triclinic Au5 Bi2 Si2 (space group #2) by ML-r2SCAN meta-GGA => formation energy 0.03 eV per atom
rhombohedral As1 Ga1 O3 (space group #160) by ML-r2SCAN meta-GGA => formation energy -1.60 eV per atom
trigonal As1 Mn3 P2 Po6 (space group #164) by ML-r2SCAN+rVV10 => formation energy -0.15 eV per atom
Y5Hf3Ti9AsC15 (space group P-42m) by ML-r2SCAN meta-GGA => formation energy -0.81 eV per atom
rhombohedral As2 Ni1 Sn2 (space group #166) by ML-r2SCAN+rVV10 => formation energy -0.11 eV per atom
monoclinic Cu7 Li3 Np3 S18 Sr7 (space group #15) by ML-r2SCAN meta-GGA => formation energy -1.64 eV per atom
rhombohedral Hf4 Rh1 Ru2 (space group #166) by ML-r2SCAN meta-GGA => formation energy -0.73 eV per atom
monoclinic B3 Ga2 Lu1 O9 (space group #9) by ML-HSE06 hybrid DFT => formation energy -2.54 eV per atom
hexagonal Mo5 P6 (space group #189) by ML-revTPSS => formation energy -0.61 eV per atom
cubic Cr5 Li1 Te8 (space group #216) by ML-r2SCAN meta-GGA => formation energy -0.51 eV per atom
tetragonal Ge1 Sb2 Zr5 (space group #140) by ML-r2SCAN meta-GGA => formation energy -0.85 eV per atom
Cu3Ir (space group P-6m2) by ML-r2SCAN+rVV10 => formation energy 0.05 eV per atom